Neither calculated nor measured, every value below is a machine-learned model's estimate of what the named method would find. Some random noise has been added.

What does ML-estimated hybrid DFT (HSE06) give for the E_b (positive means attraction) for neutral pair from neutral constituents of a vacancy of Ge next to In on Ge's site in alpha-quartz GeO2 (P3121)? 4.0 eV.
The ML-estimated DFT (r2SCAN) result for the separation energy per unit area (after relaxation, impurity kept on the side that minimizes the energy) of silver(111) deposited over a sheet density of 7.0e14 P atoms per cm² on tellurium dioxide (101) (remark: not checked against measurements) is 0.20 J m⁻².
For Ga occupying one Si site sitting between the tungsten (bcc) film and the SiGe(100) surface (remark: an idealized interface), the dopant segregation energy (best interface site relative to the semiconductor interior, negative if the interface is preferred) at the ML-estimated DFT (r2SCAN) level of theory is -0.2 eV.
For a single Cu interstitial at the interface of antimony on silicon(110) (remark: an idealized interface), the ML-estimated DFT (r2SCAN) energy of segregation (dopant at the optimal interface site minus dopant in the semiconductor) is -1.37 eV.
If you need the binding energy (positive if they attract) (between neutral defects) for interstitial N next to interstitial Ru in diamond-cubic Ge (Fd-3m), ML-estimated hybrid DFT (HSE06) gives 1.8 eV.
Applied to a layer of platinum(001) on a substrate of magnesium oxide (110) with O at a dose of 6.0e14 cm^-2 sandwiched between them (remark: not checked against measurements), ML-estimated DFT (r2SCAN) gives the relaxed work of separation (impurity left on the energetically preferred surface) as 1.7 J m⁻².
Density functional theory with ML-estimated hybrid DFT (HSE06) puts the pairing energy for neutral pair from neutral constituents (positive if bound) for a Moᵢ-Cuᵢ pair in Si₂N₂O (disilicon dinitride oxide) (Cmc2₁, no. 36) at 0.97 eV.
